These calculated values have been blurred a little, so none is exact.

Next is the Ca impurity in Au at T = 900 K, where approximate r²SCAN puts the grain boundary segregation free energy at -0.24 eV.
The approximate r²SCAN vacancy formation energy for vacancy-mediated vanadium diffusion on the Ni sublattice in fcc Ni (No. 225) is about 1.28 eV.
In the case of the Mg_Hf–C_O center in HfZrO4 (No. 7, alloy in an ordered configuration), the binding energy of the complex ((C_O-Mg_Hf)′′ formed from C_O^× + Mg_Hf′′, positive means attraction) from approximate PBE0 is about 0.05 eV.
Using approximate HSE06+SOC, we find that the change in electron Schottky barrier height for substitutional P on Si site 4 of plane 2, with 4 Si nearest neighbors, in sample 2 of an amorphous Pt0.50Si0.50 contact to Si is -0.5 eV.
Approximate HSE06+SOC predicts the CBM of the second layer relative to the first layer for Hg0.3125Zn0.6875S0.375Te0.625/MgS0.4375Se0.5625, coherently strained to (001)-oriented InP to be about 0.85 eV.
What does approximate PBE0 give for the transition level (1-/1+) above E_v of the Li_i–Sr_Hf center in m-HfO2 (remark: the host may rearrange around Sr_Hf–Li_i(+1))? about 1.04 eV.
